Estimated by a model fitted to DFT

Task: estimate the ML-r²SCAN+rVV10 result for the hexagonal ThIr₅(101̄0)/monoclinic hafnium oxide (101̄) interface (remark: this method failed a lab check: work of separation).
Answer: work of separation 2.3 J m⁻²

Task: estimate the ML-r²SCAN+rVV10 result for the hexagonal molybdenum monocarbide (101̄0)/tetragonal Ca₄P₂O(110) interface (remark: this method failed a lab check: work of separation).
Answer: work of separation 1.1 J m⁻²

Q: What does ML-r²SCAN+rVV10 give for P42/nmc Nb4O5(201) on I41/amd ScPO4(100) (remark: this method failed a lab check: work of separation)?
A: The work of separation is 1.5 J m⁻².

Task: estimate the ML-r²SCAN+rVV10 result for the cubic indium oxide (110)/rhombohedral zinc metatitanate (101̄4) interface.
Answer: work of separation 1.6 J m⁻²

Q: What does ML-r²SCAN+rVV10 give for the cubic ScPd₃(110)/cubic potassium bromide (110) interface (remark: this method failed a lab check: work of separation)?
A: The work of separation is 0.7 J m⁻².

Task: estimate the ML-r²SCAN+rVV10 result for a film of ruthenium aluminide (110) on silicon carbide (101̄0) (4H type) (remark: this method failed its lab check).
Answer: work of separation 3.3 J m⁻²

Q: What does ML-r²SCAN+rVV10 give for Pnma Cr3C2(001) on F-43m GaSb(100) (remark: this method failed a lab check: work of separation)?
A: The work of separation is 2.4 J m⁻².

Task: estimate the ML-r²SCAN+rVV10 result for the cubic YbHg(110)/cubic scandium dodecaboride (110) interface.
Answer: work of separation 2.9 J m⁻²